Machine-learning estimates, not calculations

monoclinic HfO2 [P21/c], calcium at a hafnium site next to a chromium atom at an interstitial site by ML-predicted HSE06 -> complex binding energy with E_F at mid-gap 1.43 eV
4H-SiC, S_C-Cr_i complex by estimated HSE06 -> charge-conserving binding energy for S_C(+1) + Cr_i(0) → S_C–Cr_i(+1) 1.06 eV
tetragonal SrTiO3 [I4/mcm], nitrogen substituting for oxygen paired with a Zr_Sr substitution by estimated HSE06 -> energy released by the reaction N_O(+4) + Zr_Sr(+2) → N_O–Zr_Sr(+6) 0.2 eV
bixbyite In2O3 [Ia-3], complex of a Si atom occupying an In site and interstitial Ni by ML-estimated HSE06 -> binding energy of the pair in charge state +2 0.21 eV
diamond (C), nearest-neighbour configuration of an extra F atom between lattice sites and Bi substituting for C by surrogate HSE06 -> pair binding energy at total charge -2 -0.02 eV
alpha-quartz SiO2 [P3221], nearest-neighbour pair of one Br atom in place of a host O atom and Lu at a site normally held by Si by ML-HSE06 -> charge-conserving binding energy for Br_O(+1) + Lu_Si(0) → Br_O–Lu_Si(+1) 1.57 eV
Si-I, Cl_i-Co_i pair by ML-predicted HSE06 -> pair binding energy (Cl_i(0) + Co_i(0) → Cl_i–Co_i(0)) 0.93 eV
beta-Ga2O3, Li_i-Mn_i pair by ML-predicted HSE06 -> binding energy evaluated at the host's own trapped hole's level -0.87 eV
hexagonal La2O3, complex of Mg replacing a La atom and an O interstitial by ML-estimated HSE06 -> binding energy with pair and constituents neutral 0.63 eV
zinc-blende SiGe [F-43m], Ag on Si's site next to N on Ge's site, an ordered alloy by ML-HSE06 -> binding energy (attraction positive) for Ag_Si(-1) + N_Ge(-1) → Ag_Si–N_Ge(-2) 1.47 eV
ZB GaAs, Mg_Ga substitution paired with an extra, interstitial Cu atom by estimated HSE06 -> fixed-charge binding energy for Mg_Ga(-1) + Cu_i(+1) → Mg_Ga–Cu_i(0) 0.5 eV
zinc-blende CdTe, one F atom in place of a host Te atom and Li on the Cd sublattice on neighbouring sites by ML-estimated HSE06 -> neutral-state association energy 2.24 eV